interface between Pt(001) and Ti-terminated 312 MAX-structured Ti₃SiC₂(0001); ML-r²SCAN+rVV10 (remark: this method failed a lab check); ideal work of separation (W_sep) 6.36 J/m^2
Ru(0001) on ZnAl2O4(001) (spinel structure); ML-r²SCAN+rVV10 (remark: this method failed a lab check); ideal work of separation (W_sep) 1.18 J/m^2
interface between Ru(0001) and sinoite-structured Si₂N₂O(010); ML-r²SCAN+rVV10 (remark: this method failed a lab check); ideal work of separation (W_sep) 2.50 J/m^2
interface between Ca(111) and B-terminated rhombohedral MoB2-structured MoB₂(0001); ML-r²SCAN+rVV10 (remark: this method failed a lab check); ideal work of separation (W_sep) 3.21 J/m^2
interface between Pd(001) and TaN(101̄0) (tungsten carbide type); ML-r²SCAN+rVV10 (remark: this method failed a lab check); ideal work of separation (W_sep) 2.65 J/m^2
Nb(110) on ReB2(11−20) (rhenium diboride structure); ML-r²SCAN+rVV10 (remark: this method failed a lab check); ideal work of separation (W_sep) 5.51 J/m^2
interface between Rh(111) and B-terminated CuAl2-structured W₂B(001); ML-r²SCAN+rVV10 (remark: this method failed a lab check); ideal work of separation (W_sep) 5.01 J/m^2
Tl(0001) on MoO3(100) (molybdite structure); ML-r²SCAN+rVV10 (remark: this method failed a lab check); ideal work of separation (W_sep) 0.71 J/m^2
interface between CuAu(101) and rock salt-structured MgO(001); ML-r²SCAN+rVV10 (remark: this method failed a lab check); ideal work of separation (W_sep) 0.75 J/m^2
interface between Os(0001) and C-terminated antiperovskite-structured Ti₃AlC(001); ML-r²SCAN+rVV10 (remark: this method failed a lab check); ideal work of separation (W_sep) 4.67 J/m^2
interface between Na(110) and delafossite-structured PdCoO₂(011̄2); ML-r²SCAN+rVV10 (remark: this method failed a lab check); ideal work of separation (W_sep) 1.77 J/m^2
interface between V(110) and Mo-terminated CuAl2-structured Mo₂B(001); ML-r²SCAN+rVV10 (remark: this method failed a lab check); ideal work of separation (W_sep) 5.53 J/m^2
interface between Cu(111) and FeB-structured TiSi(001); ML-r²SCAN+rVV10 (remark: this method failed a lab check); ideal work of separation (W_sep) 3.00 J/m^2
interface between Ti(0001) and anti-CdI2-structured Ta₂C(0001); ML-r²SCAN+rVV10 (remark: this method failed a lab check); ideal work of separation (W_sep) 5.12 J/m^2
Pt3Sn(111) on VN(110) (rock salt structure); ML-r²SCAN+rVV10 (remark: this method failed a lab check); ideal work of separation (W_sep) 2.88 J/m^2
interface between Ce(001) and Co2Si-structured Ni₂Si(101); ML-r²SCAN+rVV10 (remark: this method failed a lab check); ideal work of separation (W_sep) 3.54 J/m^2